At the ML-r2SCAN+U level, Y$_{4}$MgV$_{3}$O$_{12}$ (P-1) shows an electron effective mass of 6.7 electron masses.
According to ML-r2SCAN+rVV10, InYS$_{4}$ (P4/nbm) has an electron effective mass of 0.45 electron masses.
At the ML-HSE06 with spin-orbit coupling where it matters, over all directions level, H$_{2}$InGaSe$_{4}$ (P-6m2) shows an electron effective mass of 0.216 electron masses.
At the ML-r2SCAN+U level, KCoInF6 (P-31c) shows an electron effective mass of 0.65 electron masses.
At the ML-r2SCAN+rVV10 level, Ca$_{9}$Cd$_{3}$Sn$_{4}$Te$_{16}$ (Cm) shows an electron effective mass of 0.32 electron masses.
According to ML-r2SCAN+rVV10, Si(NH$_{3}$)$_{2}$Cl$_{4}$ (P2$_{1}$/c) has an electron effective mass of 0.53 electron masses.
According to ML-HSE06 with spin-orbit coupling where it matters, over all directions, LiScSe$_{2}$ (Fd-3m) has an electron effective mass of 0.54 electron masses.
According to ML-r2SCAN+rVV10, NbHSeS (R3m) has an electron effective mass of 0.72 electron masses.
At the ML-DFT (r2SCAN) level, MnAs$_{2}$O$_{6}$ (P6$_{3}$/mcm) shows an electron effective mass of 0.38 electron masses.
At the ML-DFT (r2SCAN) level, Ca$_{2}$Zr$_{3}$O$_{8}$ (I422) shows an electron effective mass of 1.15 electron masses.
According to ML-r2SCAN+rVV10, Ba$_{2}$TeO (Pmmn) has an electron effective mass of 0.45 electron masses.
At the ML-DFT (r2SCAN) level, BaNa6O4 (Pnna) shows an electron effective mass of 0.40 electron masses.
According to ML-r2SCAN+rVV10, CsHf$_{4}$ON$_{5}$ (R-3m) has an electron effective mass of 0.73 electron masses.
According to ML-r2SCAN+rVV10, RbAu$_{3}$SnSi$_{2}$Te$_{6}$ (P3) has an electron effective mass of 0.41 electron masses.
According to ML-r2SCAN+rVV10, Ba5Nb2O9(O2) (C2/c) has an electron effective mass of 1.78 electron masses.
At the ML-r2SCAN+rVV10 level, C$_{26}$H$_{24}$CoBi$_{10}$O$_{4}$S$_{4}$ (P-1) shows an electron effective mass of 2.53 electron masses.
According to ML-DFT (r2SCAN), CdSe (P6$_{3}$/mmc) has an electron effective mass of 0.128 electron masses.
At the ML-DFT (r2SCAN) level, SnNb(PO$_{4}$)$_{3}$ (R3c) shows an electron effective mass of 4.0 electron masses.
At the ML-DFT (r2SCAN) level, Y$_{2}$PaSe$_{5}$ (Pnma) shows an electron effective mass of 1.27 electron masses.
According to ML-DFT (r2SCAN), CdZn$_{2}$O$_{3}$ (P-3m1) has an electron effective mass of 0.178 electron masses.
According to ML-DFT (r2SCAN), CsNp(NbS$_{4}$)$_{2}$ (Pc) has an electron effective mass of 6.9 electron masses.
According to ML-r2SCAN+rVV10, Si$_{13}$H$_{8}$INO$_{4}$ (Cc) has an electron effective mass of 1.99 electron masses.
According to ML-DFT (r2SCAN), Ba$_{2}$Sr$_{2}$BeO$_{5}$ (R3) has an electron effective mass of 0.65 electron masses.
According to ML-DFT (r2SCAN), V$_{2}$Mo$_{2}$O$_{11}$ (P2$_{1}$/m) has an electron effective mass of 1.14 electron masses.